Surrogate-model predictions

Compound & Functional & Remark & Work of separation [J/m²] \\
\hline
P4/mmm Sr2Nb5O9(001) on Fm-3m Al(111) & ML-predicted r2SCAN+rVV10 & - & 1.12 \\
Ir (111)/BeO (11$\bar{2}$0) & ML-predicted r2SCAN+rVV10 & this method failed a lab check: work of separation & 0.86 \\
WSi$_2$ (001)/RuAl (110) interface & ML-predicted r2SCAN+rVV10 & this method has passed no lab check, and failed one on pairs that react & 4.24 \\
CaMg$_2$N$_2$ (10$\bar{1}$1)/RbN$_3$ (112) & ML-predicted r2SCAN+rVV10 & - & 0.52 \\
Fm-3m Pt(100) on P6/mmm NbB2(0001) & ML-predicted r2SCAN+rVV10 & - & 6.79 \\
Fm-3m Co(100) on I4/mmm Sr4P2O(001) & ML-predicted r2SCAN+rVV10 & this method failed a lab check: work of separation & 1.46 \\
PrB$_6$ (111)/Pt (111) & ML-predicted r2SCAN+rVV10 & - & 3.33 \\
YbIn (100)/Gd$_2$BiO$_2$ (103) & ML-predicted r2SCAN+rVV10 & - & 1.36 \\
NiSi$_2$ (110)/TiAl (001) & ML-predicted r2SCAN+rVV10 & - & 4.12 \\
C-terminated WC (0001)/Zr (0001) interface & ML-predicted r2SCAN+rVV10 & this method has passed no lab check, and failed one on pairs that react & 7.74 \\
TmTl (111)/Ti$_6$Ge$_5$ (110) & ML-predicted r2SCAN+rVV10 & - & 2.56 \\
WB (112)/SrSe (100) & ML-predicted r2SCAN+rVV10 & this method failed a lab check: work of separation & 1.26 \\